Predictions of a model fitted to DFT for known or invented materials.

non-crystalline Te-Ge-Ga (37 at.% Ge and 15 at.% Ga, balance Te); ML-r²SCAN with HSE06's shift (remark: a learned potential made the glass; this method failed a lab check); predicted Tauc band gap 0.52 eV
non-crystalline SiLaON (29.2 at.% Si, 6.4 at.% La, 57.3 at.% O and 7.1 at.% N); ML-r²SCAN with HSE06's shift (remark: a learned potential made the glass; this method failed a lab check); predicted Tauc band gap 5.84 eV